Approximate values from a learned model for possibly hypothetical materials (not simulated directly).

Crystal; Symmetry; Method; Estimated band gap [eV]
AgScSe2O8; R-3, rhombohedral; ML-HSE; 4.9